| Formula | Space group | Method | Result |
|---|---|---|---|
| monoclinic SrFe3O13P3 | P21/m | ML-r²SCAN+U and HSE06 | high-frequency relative permittivity 3.32 |
| Sr3Ga2BPO10 | P-1 | ML-r2SCAN | ε∞ (r2SCAN) 3.00 |
| rhombohedral cerium zinc fluoride (CeZnF6) | R-3 | ML-HSE06 | high-frequency relative permittivity 2.39 |
| rhombohedral europium neodymium tungsten nitride (EuNdW2N6) | R3 | ML-r²SCANh | high-frequency relative permittivity 10.7 |
| orthorhombic Cr2SiO4 | Imma | ML-r²SCAN+U and HSE06 | high-frequency relative permittivity 3.85 |
| monoclinic YLa7Se4O8 | P21 | ML-r2SCAN | high-frequency relative permittivity 5.36 |
| monoclinic cesium strontium yttrium arsenide (CsSr4YAs4) | Cc | ML-HSE06 | high-frequency relative permittivity 6.36 |
| monoclinic Cs9KCd2Ge3Pb5 | P21 | ML-HSE06 | high-frequency relative permittivity 7.84 |
| monoclinic uranium scandium oxide (USc2O6) | C2/m | ML-HSE06 | high-frequency relative permittivity 4.61 |
| monoclinic zinc titanium niobium oxide (ZnTiNb2O8) | P2 | ML-HSE06 | high-frequency relative permittivity 5.10 |
| orthorhombic calcium beryllium oxide (Ca2BeO3) | Cmc21 | ML-r2SCAN | high-frequency relative permittivity 3.23 |
| orthorhombic TlSrB3H12 | Pbcn | ML-r²SCAN and HSE06 | high-frequency relative permittivity 2.73 |